{"compound": "WAs2O7", "space_group": "P21/c", "method": "ML-r2SCAN+D4", "ΔH_f [eV/atom]": -1.64}
{"compound": "strontium aluminum niobate", "space_group": "P21/c", "method": "ML-DFT (r2SCAN)", "remark": "without LO-TO splitting", "maximum zone-center phonon frequency (no LO-TO splitting) [cm⁻¹]": 854}
{"compound": "Li2HgGeSe4", "space_group": "Cc", "method": "ML-r2SCAN+rVV10", "shear modulus [GPa]": 14.2}
{"compound": "Si1−xGex (x = 0.625)/Si heterojunction on a (110) GaAs substrate", "method": "ML-HSE06 with spin–orbit coupling", "remark": "this method failed a lab check", "band offset VBM(Si0.375Ge0.625) − VBM(Si) [eV]": 0.35}